Task: estimate the ML-HSE06 + spin-orbit coupling result for the InₓGa₁₋ₓAs (x = 0.3125)/InAs₁₋ₓPₓ (x = 0.3125) heterojunction, coherently strained to (001)-oriented InAs (remark: this method failed a lab check).
Answer: CBO (second layer relative to the first layer) 0.07 eV

Q: What does ML-r2SCAN+rVV10 with HSE06 band edges give for the double perovskite Ca₃WO₆ (101̄)/brownmillerite Ba₂In₂O₅ (100) interface?
A: The VBO (film relative to the substrate) is -2.00 eV.

Task: estimate the ML-DD-RSH-CAM result for an Er atom occupying a Pd lattice site in palladium thiophosphate (Pd3P2S8) (space group No. 164) (remark: further charges may be stable; 4f levels left out).
Answer: transition level ε(+1/0) measured from the VBM 2.41 eV

Q: What does ML-RPBE give for the (101̄0) surface of calcium magnesium antimonide CaMg₃Sb₈ (space group #174)?
A: The RPBE adsorption energy of H is 0.20 eV.

Q: What does ML-r2SCAN+rVV10 give for the potassium lithium zirconium antimonide K₂LiZrSb₂ (space group #72) (remark: without LO-TO splitting)?
A: The maximum zone-center phonon frequency (no LO-TO splitting) is 293 cm⁻¹.

Task: estimate the ML-r2SCAN with HSE06 band edges result for a Nb contact on diamond (111) (remark: this method failed a lab check).
Answer: Ec − EF at the interface 4.16 eV

Task: estimate the ML-r²SCAN result for the lead bismuth titanium oxide PbBi₄Ti₅O₁₈ (space group #6).
Answer: electronic contribution to the dielectric constant from r2SCAN 6.03

Q: What does ML-r²SCAN give for the (0001) intermetallic CaMg₃Zn₈ surface (space group #156)?
A: The workfunction is 3.56 eV.

Task: estimate the ML-r2SCAN+rVV10 result for the lanthanum protactinium telluride LaPaTe₄ (space group #166).
Answer: orientation-averaged linear expansion coefficient α(300 K) 13.4 ppm/°C

Task: estimate the ML-r²SCAN result for dilute-limit As incorporation in Ni (space group #225).
Answer: enthalpy of solution from the pure element -0.35 eV

Task: estimate the ML-r2SCAN+rVV10 result for amorphous La89As11 oxide (remark: a learned potential made the glass).
Answer: gravimetric density 6.09 g cm⁻³

Task: estimate the ML-r2SCAN+rVV10 result for the (111) surface of Lu5O6S2 (space group P4332).
Answer: surface formation energy 1.10 J/m²